Neural-network predictions for materials that may not exist (not simulated directly):

Sc2Ru2GeSi (space group Pm); ML-r2SCAN; ħω_p 2.62 eV
amorphous As29Sb23Se48; ML-r2SCAN (remark: a learned potential made the glass); low-frequency dielectric constant 19.0